BaBi2O6 (P-31m) / ML-HSE06, on the structure from r2SCAN / electronic permittivity in HSE06: 3.73
ML MoS₂ in contact with Pd(111) / ML-r2SCAN+rVV10 / unrelaxed work of separation: 1.46 J/m²
tetragonal strontium yttrium phosphide Sr₃Y₂P₄(114) slab (I4/mmm) / ML-DFT-r2SCAN / surface energy: 0.68 J/m²
monoclinic indium gallium oxide InGaO₃ (C2/m), Ga_In / ML-DFT-HSE06 (remark: further charges may be stable) / transition level above valence band (0/-1): 3.90 eV
rhombohedral aluminum sulfide AlS (R3m), Hᵢ / an ML model of the study of a defect (r2SCAN+rVV10, against HSE06's band edges) (remark: further charges may be stable) / defect's formation energy in mid-gap, under the growth that favours it: 1.53 eV
HfW₂/InAs(110) interface / ML-DFT-r2SCAN / interface energy: 0.60 J/m²
orthorhombic Sr₃(BO₃)₂ (Pnn2) / ML-r2SCAN and r2SCAN+rVV10 / electronic permittivity: 2.86
tetragonal Ti-Mg-Zn compound Ti₅Mg₂Zn(110) slab (I4/mmm) / ML-DFT-r2SCAN / surface energy: 1.62 J/m²
In0.875Ga0.125As0.4375P0.5625/Zn0.125Cd0.1875Mg0.6875Se on GaSb(001) / ML-HSE06 + spin-orbit coupling (remark: this method failed a lab check) / electron barrier from the first layer into the second: 0.80 eV
rhombohedral magnesium tungsten carbide MgWC₂(011̄5) slab (R3̄m) / ML-DFT-r2SCAN / surface energy: 1.13 J/m²
V₃B₄(001)/tetragonal PbTiO₃(210) contact / ML-r2SCAN+rVV10 with HSE06 band edges (remark: this method failed a lab check) / electron barrier: 0.42 eV
TaAs(001)/cubic CdSe(100) contact / ML-r2SCAN+rVV10 with HSE06 band edges (remark: this method failed a lab check) / electron barrier: 0.20 eV
monoclinic CaHfSiO₅ (C2/c), Si_Hf / ML-DD-RSH-CAM (remark: further charges may be stable) / transition level above valence band (+1/0): 2.32 eV
tetragonal Ba₃Sc₂Ge₅Cl₂O₁₁ (I4/mmm) / ML-DFT-r2SCAN / shear modulus: 39.9 GPa
hexagonal Ca-Zn compound CaZn₅ (P6/mmm), calcium–zinc anti-site defect pair, charge: 0 / ML-DFT-r2SCAN / energy to exchange two nearby atoms: 2.66 eV
a-HfO₂-Y₂O₃-TiO₂-SiO₂ (23.5 mol% Y₂O₃, 21 mol% TiO₂ and 7.4 mol% SiO₂, balance HfO₂) / ML-r2SCAN+rVV10 (remark: a learned potential made the glass) / Young's modulus: 126 GPa
orthorhombic W-Zn compound W₄Zn₃ (Fmmm) / ML-DFT-PBEsol / shear modulus: 103 GPa
MgAg(110)/ZnO(0001)B junction, fit 3 / ML-r2SCAN+rVV10 (remark: this method failed a lab check) / work of separation: 2.06 J/m²
Fm-3m CaF2(111) on P-421m BaSe3(100) / ML-r2SCAN+rVV10 with HSE06 band edges / valence offset (film less substrate): -4.48 eV
Al2MnFeO6 (P21/c) / ML-r2SCAN+U, with HSE06's ε∞ / static permittivity: 15.1
MoFe2Al3 (P-3m1), (11-20) surface / ML-DFT-r2SCAN / surface energy: 1.91 J/m²
orthorhombic AlGeF₅(010) slab (Immm), from the bulk band edges / ML-DFT-HSE06 / ionization potential: 7.84 eV
rhombohedral cesium rubidium scandium bromide Cs₂RbScBr₆ (R3̄) / ML-r2SCAN+rVV10 / hole mass: 4.5 m_e
triclinic scandium niobium carbide Sc₆Nb₃C₈(001) slab (P1̄) / ML-r2SCAN+rVV10 / work function: 3.37 eV